Estimates, from a fitted model

# ML-estimated enthalpy of formation from the elements [eV per atom]; ML-estimated Debye temperature [K]; ML-estimated bulk modulus [gigapascals]; ML-estimated shear modulus [GPa]; ML-estimated highest phonon frequency ω_max [cm⁻¹]
Mg$_{1.29}$Ni$_{0.71}$SiO$_4$ = -2.81 746 153 91 960
EuB2F8 = -3.43 302 30.3 18.2 1050
GdBrS = -2.30 198 36.2 18.1 293
CaAl$_4$ = -0.23 361 61 21.6 371
Ca$_2$WO$_4$ = -2.86 432 132 61 726
orthorhombic CsNaO [Cmce] = -1.34 192 28.4 11.7 357
trigonal arsenic(III) fluoride [P321] = -2.18 178 8.3 6.3 691
PdPb = -0.36 168 86 24.7 165
I$_4$CuSe = -0.11 126 15.7 7.9 207
MoLi3 = 0.17 316 35.0 16.0 421
Cr4Ag2O13 = -1.36 268 40.2 14.7 980
Ti$_{13}$Ge$_4$ = -0.47 377 119 62 316
NaTaTe$_3$ = -0.59 140 27.4 11.6 216
orthorhombic CoH$_6$BrO$_7$ [Pbca] = -0.73 330 25.8 15.2 2932
Li$_8$GeSe$_6$ = -1.21 283 32.7 18.3 411
Rb$_2$NaCeCl$_6$ = -2.44 194 20.4 9.8 259